Estimates, from a fitted model

# ML-estimated formation enthalpy [eV/at.]; ML-estimated melting point [kelvins]; ML-estimated Debye temperature [K]; ML-estimated thermal conductivity κ [W/(m K)]; ML-estimated elastic modulus E [GPa]
Ba2Ag is -0.18, 839, 130, 8, 18.7
BrFeO is -1.25, 1016, 230, 6.9, 47.4
Ni0.26Rh1.74 is 0.01, 1940, 460, 110, 330
SiAg2S3 is -0.49, 1025, 220, 0.27, 43.1
MgGa2Pt is -0.60, 1121, 280, 36, 118
Ba0.96Sr0.04FeO2.62 is -2.40, 1761, 380, 3.2, 129
NaBrO4 is -0.42, 491, 270, 2.1, 29.4
Ba3Co11 is 0.10, 1265, 220, 10, 73